amorphous Al50Si50 oxynitride with 21% N; an ML model of a learned potential; ρ_mass 2.71 g/cm3
TiCo2Al5 in P4/nmm; ML-DFT (LDA); ΔHf -0.51 eV per atom
Nb3Re on amorphous Al2O3 with 4.5 O/nm² between them; ML-DFT-r2SCAN (remark: a learned potential made the glass; this method failed a lab check); WF_eff 4.20 eV
Ba2Sr3Ca2 in C2/m; ML-DFT-r2SCAN; ωp 1.69 eV
La6GaAl2 in Immm; ML-DFT-r2SCAN; bulk modulus B0 36.7 GPa
Sr5Nb2O10 in P21, (001) surface; ML-DFT-r2SCAN; surface energy 0.81 J m⁻²
Li2Sc3AsSe4S3 in Pc, neutral Sc vacancy, Sc-rich; ML-DFT-r2SCAN; ΔEf 7.01 eV
As(0001)/single-layer WS2 junction; ML-r²SCAN+rVV10; energy per unit area to separate the interface into unrelaxed slabs 0.27 J m⁻²
Sr2Mg3In4Al in P-4m2; ML-DFT-r2SCAN; shear elastic modulus 23.5 GPa
LaSmZr2O7 in Imma, at T = 300 K; ML-DFT-r2SCAN; lattice thermal conductivity κl in the absence of isotopic disorder 1.61 W/(m K)
Y3AgGa in Cmcm; ML-DFT-r2SCAN; shear elastic modulus 32.2 GPa
CaCoAs2O7 in P21/c; ML-r²SCAN+U; shear elastic modulus 38.9 GPa
AuAg2V4O12 in P1; ML-DFT-HSE06; ion-clamped dielectric constant 4.87
NaInGaS3 in Pnma; ML-DFT-r2SCAN; shear elastic modulus 19.2 GPa
amorphous B47Ni39Ta14; ML-DFT-r2SCAN (remark: a learned potential made the glass); mass density ρm 9.48 g/cm3
TaCdSbO5 in Pbcn; ML-r²SCAN and HSE06; ion-clamped dielectric constant 4.57
FeAs2 in Pnnm, Se on As's site; ML-r²SCAN with HSE06 band edges (remark: further charges may be stable); (+/0) charge transition level above the VBM 1.05 eV
RbSbTeSe in R3m; ML-r²SCAN+rVV10 (remark: without LO-TO splitting); highest Γ-point phonon frequency 171 1/cm
AgGe2Sb3 in Cc, (33-1) surface; ML-DFT-r2SCAN; O adsorption energy (r2SCAN) 0.29 eV
ZrRhSn in F-43m; ML-DFT-r2SCAN; ΔHf -0.81 eV per atom
HfCoPdSn in P-1; ML-DFT-HSE06; predicted band gap Eg 0.00 eV
Ir3Sn4(011) slab in Pnma; ML-DFT-PBEsol; workfunction 4.39 eV
junction between β-Al1.5In0.25Ga0.25O3 and β-AlIn0.25Ga0.75O3 grown on β-Ga2O3(−201); an ML model of a dielectric-dependent hybrid+SOC (remark: this method failed a lab check); valence band offset of β-Al1.5In0.25Ga0.25O3 with respect to β-AlIn0.25Ga0.75O3 -0.14 eV
TiCu2P2 in P63/mmc, (10-10) surface; ML-DFT-r2SCAN; surface energy 0.95 J m⁻²
amorphous La83Si17 oxide; an ML model of a learned potential; ρ_mass 5.63 g/cm3
Al(111) on Si2N2O(110) (sinoite structure); ML-r²SCAN+rVV10 with HSE06 band edges; ΦBn 3.76 eV
CdTe(110)/KAlF4(001); ML-r²SCAN+rVV10 (remark: this method failed a lab check); work of separation W_sep 0.12 J m⁻²
monolayer PtSe2 on Os(10-10); ML-r²SCAN+rVV10 with HSE06 band edges (remark: this method failed a lab check); ΦBn 1.30 eV
CoW4Rh5 in Im-3m; ML-DFT-r2SCAN; shear elastic modulus 147 GPa
ZnTiO3 (zinc metatitanate) in R-3, sulfur incorporated on the oxygen sublattice (S_{O}), optimal growth conditions for forming the defect; ML-r²SCAN with HSE06 band edges (remark: further charges may be stable); formation energy for EF in the middle of the band gap 1.94 eV
Cmce Bi2TeO6(010) on Imma SiB3(110); ML-r²SCAN+rVV10 with HSE06 band edges; valence band offset of Bi2TeO6 with respect to SiB3 -1.57 eV
FrAlVMoO8 in P-1; ML-r²SCAN+U; bulk modulus B0 32.7 GPa